These calculated values have been blurred a little, so none is exact

| Crystal | System | Method | Binding energy, neutral complex from neutral partners [eV] |
|---|---|---|---|
| baddeleyite (ZrO2) | Hf on Zr's site next to a vacancy of O | approximate HSE06 | 0.04 |